Surrogate-model predictions

{"formula": "orthorhombic SrSnO3(010) on a tetragonal AlGaAs2(100) [zincblende (110)] substrate", "xc": "estimated r2SCAN+rVV10", "ideal work of separation [J/m2]": 1.9}
{"formula": "hexagonal SrPd5(10-10) on a cubic YRh2(111) substrate", "xc": "estimated r2SCAN+rVV10", "ideal work of separation [J/m2]": 4}
{"formula": "CuPd(110) bonded to ReO3(110) (rhenium trioxide type)", "xc": "estimated r2SCAN+rVV10", "remark": "this method has passed no lab check, and failed one on pairs that react", "ideal work of separation [J/m2]": 0.9}
{"formula": "hexagonal Pm(0001) on an orthorhombic NbB(111) substrate", "xc": "estimated r2SCAN+rVV10", "ideal work of separation [J/m2]": 3.2}
{"formula": "cubic LaPb3(100) on a rhombohedral KLaTe2(10-14) substrate", "xc": "estimated r2SCAN+rVV10", "remark": "this method failed a lab check: work of separation", "ideal work of separation [J/m2]": 1}
{"formula": "Na(110) bonded to MoSi-ended Mo3Si(001) (A15 type)", "xc": "estimated r2SCAN+rVV10", "remark": "this method has passed no lab check, and failed one on pairs that react", "ideal work of separation [J/m2]": 1.5}
{"formula": "hexagonal Zn(0001) on a trigonal SrGeTeO6(11-20) substrate", "xc": "estimated r2SCAN+rVV10", "remark": "this method failed a lab check: work of separation", "ideal work of separation [J/m2]": 1.5}
{"formula": "I-42m V3S(110) on Pm-3m NbO(100)", "xc": "estimated r2SCAN+rVV10", "ideal work of separation [J/m2]": 3.2}